{"formula": "amorphous Zr40Hf23Co22Si15 oxide", "xc": "ML-r2SCAN+rVV10", "remark": "a learned potential made the glass", "Young's modulus [GPa]": 120}
{"formula": "Ba3RhAs3", "sg": "Cmme, No. 67", "case": "(010)-oriented surface", "xc": "an ML model of the study of adsorption in HSE06 (starting from r2SCAN's structures)", "adsorption energy of N by HSE06 [eV]": 0.74}
{"formula": "HgZrSiO5", "sg": "C2/c", "xc": "ML-r2SCAN", "electron effective mass [electron masses]": 0.53}
{"formula": "K2BaPaTe4", "sg": "P2/m", "xc": "ML-r2SCAN+rVV10", "formation energy [eV per atom]": -1.45}
{"formula": "Ca2YCu5S6", "sg": "C2/m, No. 12", "case": "(100)-oriented surface, from the bulk band edges", "xc": "ML-r2SCAN", "ionization energy [eV]": 4.21}
{"formula": "K2CaCeO4", "sg": "P2/m, No. 10", "xc": "ML-HSE06", "predicted band gap [eV]": 4.14}
{"formula": "Na2ReBr6 (sodium hexabromorhenate)", "sg": "P-31m, No. 162", "xc": "ML-r2SCAN+rVV10", "electron effective mass [electron masses]": 5.4}
{"formula": "AlSb", "sg": "P63/mmc", "case": "(10-11) surface", "xc": "ML-r2SCAN+rVV10", "surface energy [J/m²]": 0.58}
{"formula": "Na2Zn3As3", "sg": "Immm, No. 71", "xc": "ML-r2SCAN", "formation energy [eV per atom]": -0.39}
{"formula": "Fe0.51Zr0.39Co0.1 amorphous alloy", "xc": "ML-r2SCAN", "remark": "a learned potential made the glass; the modulus is about 15% above a fully relaxed glass's", "Young's modulus [GPa]": 98}
{"formula": "Au3Zn2Al", "sg": "Cccm, No. 66", "xc": "ML-r2SCAN", "formation energy [eV per atom]": -0.27}
{"formula": "NiTe2 (nickel ditelluride)", "sg": "P-3m1, No. 164", "case": "(0001)-oriented surface", "xc": "an ML model of the study of adsorption in HSE06 (starting from r2SCAN's structures)", "adsorption energy of O by HSE06 [eV]": 2.14}